Within ML-r²SCAN+rVV10, Ca4ZrAs4 (P42/nmc) (remark: without LO-TO splitting) is found to have a highest phonon wavenumber at q = 0 (without LO–TO splitting) of 299 1/cm.
CaSi3TeS6 (I212121) was studied in ML-DD-RSH-CAM with spin-orbit coupling, where its predicted band-gap energy equals 3.55 eV.
Within ML-DFT-r2SCAN, the (221) facet of Na2ZrSiO5 (C2221) is found to have a valence band maximum below the vacuum level of 5.34 eV.
Within ML-r²SCAN+rVV10, LiMgTe3As3 (F-43m) is found to have an isotopically pure average lattice thermal conductivity at 300 K (r2SCAN, BTE) of 1.14 W/(m·K).
the SrxPb1−xTiO3 (x = 0.5)–NaxAg1−xTaO3 (x = 0.5) heterointerface, (001) orientation, at the in-plane lattice constant of PbSnO3 was studied in an ML model of a dielectric-dependent hybrid+SOC (remark: this method failed a lab check), where its barrier height for electrons going from the first layer to the second layer equals 0.34 eV.
Al17.8Zr12.7Ti5.8O63.7 glass was studied in ML-r²SCAN+rVV10 (remark: a learned potential made the glass), where its energy of formation from the elements equals -3.40 eV atom⁻¹.
Within ML-DFT-r2SCAN, Si22.4Al12.5Ti3O46.5N15.5 glass (remark: a learned potential made the glass) is found to have a form. energy of -2.45 eV atom⁻¹.
The (100) surface of YIr5 (Cmc21) was studied in ML-DFT-r2SCAN, where its work function Φ equals 4.64 eV.
WNiBe (Imma) was studied in ML-DFT-r2SCAN, where its ρ(300 K) equals 25.7 μΩ-cm.
The (011) facet of Péligot's salt (KCrO3Cl) was studied in ML-DFT (LDA), where its specific surface energy equals 0.16 J/m².
La3Nd2Sn4 (P21/c) was studied in ML-r²SCAN+rVV10, where its B0 equals 58 GPa.
Within ML-DFT-r2SCAN, the (001) facet of Y3Pt2Si4 (C2/m) is found to have a work function Φ of 3.70 eV.